GaAsSb (62.5% Sb)/AlAsP (56.25% P) on GaAs(001); ML-HSE06 with spin–orbit coupling (remark: this method failed a lab check); electron barrier from the first layer into the second -0.37 eV
ScCHN₄·H₂O in Pmma; ML-r2SCAN+rVV10; mean electron effective mass 1.81 m_e
Rh(111) bonded to Al₂O₃(112̄0) (corundum type); ML-r2SCAN+rVV10 with HSE06 band edges; electron barrier 3.72 eV
PbHf₀.₂₅Ti₀.₇₅O₃/BaTiO₃ on GdGaO₃(001); an ML model of a dielectric-dependent hybrid with spin–orbit coupling (remark: this method failed a lab check); hole barrier from the first layer into the second 0.84 eV
Mo(110) on CeO2(111) (fluorite structure); ML-r2SCAN+rVV10 (remark: this method failed a lab check); work of separation 2.49 J/m²
Ir(111) bonded to bismite-type Bi₂O₃(1̄01); ML-r2SCAN+rVV10 with HSE06 band edges; electron barrier 1.83 eV
Ga₂K₂Te₆Y₂Zn in P1̄; ML-r2SCAN+rVV10, quasi-harmonic to first order; mean linear thermal expansion at 300 K by r2SCAN 18.7 10⁻⁶/K
AgCrIr₂ in P6₃/mmc, Va_{Ag}× center, Ag-rich; ML-DFT-r2SCAN; formation energy 0.85 eV
elemental antimony (Sb) in R3̄m, dilute limit of Ni doping; ML-r2SCAN+rVV10; heat of solution from its element 0.98 eV
Br₆Cl₂La₇Rb₃Si₃ in P6₃mc; ML-r2SCAN+rVV10; estimated band gap 0.00 eV
AuCs₃H₁₀PdRb₂ in P2₁2₁2; ML-DD-RSH-CAM with spin-orbit coupling; estimated band gap 4.94 eV
AlGaMgS₄ in Imma, Va_{S} migration, ion charge: -2, path: the easiest; ML-HSE06 on a learned potential's paths; migration barrier 0.98 eV